Predictions of a model fitted to DFT (not calculations).

CsIF6 (R-3) by ML-r2SCAN + spin-orbit coupling => spin-splitting coefficient αCB 0.0000 eV Å
Rh6IrPd (C2/m) by ML-r²SCAN => predicted band gap with SOC 0.00 eV
CrNiPdPt (I-4m2) by ML-r²SCAN => mean imaginary dielectric constant ε₂ due to interband transitions at wavelengths of 800 to 2500 nm 54.1
CuPtIn4S8 (R3m) by ML-r²SCAN => arithmetic mean of the phonon frequencies 188 cm⁻¹
Mo3P on In2AsP(001) by ML-r2SCAN with HSE06 band edges (remark: this method failed a lab check) => p-type barrier height 0.71 eV
SrCrO4 (Cmcm) by ML-r²SCAN => binding energy of the hole polaron 264 meV
MgTi2S4 (C2/m) by ML-r²SCAN => C44 47.7 GPa
HfPdGa2 (Pnma) by ML-r²SCAN => solar absorptance αs (opaque) 44.2 %
Zr2Ru5GaAl2 (P4/mbm) by ML-r²SCAN => reflectance at 450 nm 49.6 %
V3FC2 (P6_3/mmc) by ML-r²SCAN => highest plasma frequency ωp in any direction 3.68 eV
La2KGaS5 (Cmc2_1) by ML-r²SCAN => peak electromechanical coupling k² of the shear thickness mode 1.0 %
CuAgSe (C2/m) by ML-r²SCAN => spectral extent of optical hyperbolicity 0.000 eV
NbPd2Al2 (Pccm) by ML-r²SCAN => average elastic wave velocity vm 3.11 km/s
YRuSn2 (Cmcm) by ML-r²SCAN => visible light transmittance of a 10 nm film 26.4 %
K2RhF5 (Cmcm) by ML-r²SCAN => energy separation between the two lowest conduction bands 0.10 eV
HfPt5Ga2 (P-3m1) by ML-r²SCAN => plasma frequency along the direction where it is lowest 3.04 eV
ScPt2Ni (I4/mmm) by ML-r²SCAN => reflectance at 633 nm 54.0 %
TmAs (Fm-3m) by ML-r2SCAN+rVV10 => free-carrier plasma energy without interband screening 2.09 eV
Rb2HfI4Br2 (I4/mmm) by ML-r2SCAN+rVV10 shifted to the HSE06 gap => predicted absorption onset relative to the band gap 0.279 eV
rhombohedral IrF3 (10-11) on antifluorite Na2O (110) by ML-r2SCAN+rVV10 => interface dipole 3.70 eV
Ti2IrTl (I4/mmm) by ML-r²SCAN => energy advantage of parallel spin alignment over the best alternative arrangement -4 meV per magnetic atom
BaCuSn (Pnma) by ML-r²SCAN => visible light transmittance of a 10 nm film 34.1 %
TiTeF8 (P2_1/c) by ML-r2SCAN+rVV10 shifted to the HSE06 gap => Δn(589 nm) 0.074
Sr2Au4V3Bi (P-4m2) by ML-r²SCAN => Fermi-level DOS including spin-orbit effects 0.551 per eV per atom